Estimated by a model fitted to DFT

Q: What does ML-r2SCAN+rVV10 give for CaFe2O4-type SrY<sub>2</sub>O<sub>4</sub>(001) with a 1T-PdTe<sub>2</sub>(0001) overlayer (remark: this method failed a lab check: work of separation)?
A: The ideal work of separation is 0.61 J/m^2.

Q: What does ML-r2SCAN+rVV10 give for L12 NbIr<sub>3</sub>(110) with a rutile RuO<sub>2</sub>(100) overlayer?
A: The ideal work of separation is 3.5 J/m^2.

Q: What does ML-r2SCAN+rVV10 give for tetragonal BaCu<sub>2</sub>O<sub>2</sub>(001) with a tetragonal ThOTe(001) overlayer?
A: The ideal work of separation is 0.69 J/m^2.

Task: estimate the ML-r2SCAN+rVV10 result for CsCl-type NdCd(110) with a β′-NbRu(101) overlayer.
Answer: ideal work of separation 2.98 J/m^2

Task: estimate the ML-r2SCAN+rVV10 result for Pm-3m HfIr3(100) on F-43m ScAuSn(100) (remark: this method failed a lab check: work of separation).
Answer: ideal work of separation 4.16 J/m^2

Q: What does ML-r2SCAN+rVV10 give for RuAl(110) bonded to calcite-type MgCO<sub>3</sub>(10−14) (remark: this method failed a lab check: a work of adhesion's change between two substrates)?
A: The ideal work of separation is 0.56 J/m^2.

Task: estimate the ML-r2SCAN+rVV10 result for PuBr3-type DyCl<sub>3</sub>(010) with a tetragonal TiAl(110) overlayer (remark: this method failed a lab check: work of separation).
Answer: ideal work of separation 0.49 J/m^2

Task: estimate the ML-r2SCAN+rVV10 result for bcc V(110) with a TiSi<sub>2</sub>(010) (Fddd) overlayer.
Answer: ideal work of separation 4.55 J/m^2

Q: What does ML-r2SCAN+rVV10 give for 1T'-MoTe<sub>2</sub>(001) with a cubic Sc<sub>3</sub>InN(111) overlayer?
A: The ideal work of separation is 1.37 J/m^2.

Task: estimate the ML-r2SCAN+rVV10 result for Im-3m Mo(100) on P-421c Pd4S(001).
Answer: ideal work of separation 4.75 J/m^2

Task: estimate the ML-r2SCAN+rVV10 result for B2 HoRh(110) with a tetragonal Sn(101) overlayer.
Answer: ideal work of separation 2.25 J/m^2

Q: What does ML-r2SCAN+rVV10 give for wurtz-kesterite Ag<sub>2</sub>ZnSiS<sub>4</sub>(010) with a cubic ZrRu(100) overlayer (remark: this method failed a lab check: work of separation)?
A: The ideal work of separation is 2.27 J/m^2.

Task: estimate the ML-r2SCAN+rVV10 result for CsCl-type LiTl(111) with a cubic Nb<sub>3</sub>Ge(111) overlayer.
Answer: ideal work of separation 2.1 J/m^2

Task: estimate the ML-r2SCAN+rVV10 result for hexagonal MoS<sub>2</sub>(0001) with a cubic InAs(111)A overlayer.
Answer: ideal work of separation 0.33 J/m^2

Task: estimate the ML-r2SCAN+rVV10 result for Pnma Co2Si(100) on C2/m NbTe2(10-1).
Answer: ideal work of separation 2.25 J/m^2

Q: What does ML-r2SCAN+rVV10 give for antiperovskite K<sub>3</sub>AuO(110) with a cubic AgBr(110) overlayer?
A: The ideal work of separation is 0.74 J/m^2.

Task: estimate the ML-r2SCAN+rVV10 result for cubic SrCl<sub>2</sub>(110) with an orthorhombic Al<sub>2</sub>TiO<sub>5</sub>(010) overlayer.
Answer: ideal work of separation 0.65 J/m^2

Task: estimate the ML-r2SCAN+rVV10 result for cubic TiN(100) with a hexagonal Nd(0001) overlayer.
Answer: ideal work of separation 1.64 J/m^2

Q: What does ML-r2SCAN+rVV10 give for hexagonal BaAgP(0001) with a C15 LuIr<sub>2</sub>(111) overlayer (remark: this method failed a lab check: work of separation)?
A: The ideal work of separation is 1.26 J/m^2.

Task: estimate the ML-r2SCAN+rVV10 result for TaN(10-11) (P-6m2) with an orthorhombic CoB(001) overlayer.
Answer: ideal work of separation 4.62 J/m^2

Task: estimate the ML-r2SCAN+rVV10 result for rhombohedral RbTmS<sub>2</sub>(10-14) with a tetragonal PbTiO<sub>3</sub>(210) overlayer.
Answer: ideal work of separation 1.33 J/m^2

Q: What does ML-r2SCAN+rVV10 give for P4/nmm TaMoN(001) on Pm-3m RuAl(100)?
A: The ideal work of separation is 4.89 J/m^2.

Q: What does ML-r2SCAN+rVV10 give for tetragonal WSi<sub>2</sub>(101) with an orthorhombic Pd<sub>3</sub>S(001) overlayer?
A: The ideal work of separation is 3.15 J/m^2.

Q: What does ML-r2SCAN+rVV10 give for L12 CuAu<sub>3</sub>(100) with a fcc Au(111) overlayer?
A: The ideal work of separation is 2.63 J/m^2.